Estimates, from a fitted model

# ML-estimated band gap [eV]; ML-estimated average atomic volume [Å³]; ML-estimated highest Γ-point phonon frequency [wavenumbers]
InSb2Se4Cl: 1.37, 26.8, 240
Ca0.994Lu0.006O: 6.92, 13.86, 314
Ce0.94Nd0.06N: 0.90, 16.24, 427
Na3Pt2Se11F: 1.45, 24.4, 296
CsSc(SO3)2: 5.46, 16.54, 1076
Tl3SbSe3: 1.26, 29.5, 204
Cs2ZnCu2(H2O)2: 2.81, 17.05, 1901
CaCs4I6: 5.27, 49.6, 129